These calculated values have been blurred a little, so none is exact.

The segregation energy per defect for a Σ3(112) grain boundary in W with H in hole 1 and Si for its roomy atom, in a 3-fold cell, according to approximate r2SCAN (VASP, on a learned potential's structure, cutoff ev: 450, mesh ang: 32, semicore: True), is -0.4 eV.
The value we adopt for the approximate LDA (Quantum ESPRESSO, on a learned potential's structure, mesh ang: 31) segregation energy per defect of the S-doped Mo Σ3(112) GB (substitution at the open site) is -0.8 eV.
Note on the Cl-doped Ir Σ9(221) grain boundary (Cl replacing Ir at the open site and at the tight site): segregation energy per defect with approximate r2SCAN is about -3.19 eV.
The approximate r2SCAN (VASP, on a learned potential's structure, cutoff ev: 450, mesh ang: 32) result for the segregation energy per defect of the Cu Σ5(210) grain boundary with substitutional P at the tight site in a 2-fold supercell is about -1.1 eV.
Property: segregation energy per defect; system: a (10-15) grain boundary in Ru with C in hole 1 and C in hole 3 and O for its tight atom; approximate r2SCAN value: -1.29 eV.
Density functional theory with approximate r2SCAN puts the segregation energy per defect for the O-doped Cu Σ17(530) grain boundary (interstitial site 1) at -0.8 eV.
In this work, the segregation energy per defect for the Ru (21-30) GB + O interstitial (site #1) at the approximate r2SCAN (Ansatz, on a learned potential's structure, mesh ang: 32) level is about -2.59 eV.
Estimated segregation energy per defect for a Σ5(310) grain boundary in Co with B in hole 1 (approximate r2SCAN (VASP, cutoff ev: 450, mesh ang: 32)): about -2.68 eV.
The approximate r2SCAN value of the segregation energy per defect for a Σ13(134) grain boundary in copper with one carbon atom occupying interstice 1 and another replacing the host atom at the compressed site is about -1.48 eV.
For a (10-15) GB in Ru (configuration 2) with interstitial S at site 1, approximate LDA (VASP, on a learned potential's structure) gives the segregation energy per defect as -1.9 eV.
If approximate LDA (VASP, on a learned potential's structure) is used for a (10-15) grain boundary in Ru, second form, with O in hole 3, the resulting segregation energy per defect is about -2.5 eV.
What does approximate r2SCAN (Ansatz, on a learned potential's structure, grain ang: 15, mesh ang: 45, relaxed ang: 10) give for the segregation energy per defect of a Σ13(320) grain boundary in Rh with S at interstitial site 1, Si at the roomy substitutional site and P at the tight substitutional site? about -1.20 eV.
What does approximate r2SCAN give for the segregation energy per defect of the Σ13(134) boundary of Mo with O occupying interstitial position 1? -2.35 eV.
Going by approximate r2SCAN, the segregation energy per defect for the Σ5(210) Mo GB co-doped with C (interstitial position 3) and S (compact substitutional position) should be -2.4 eV.
Using approximate r2SCAN (Ansatz, on a learned potential's structure, mesh ang: 32), we find that the segregation energy per defect for the Mo Σ11(332) grain boundary with O at interstitial site 2 is about -2.0 eV.
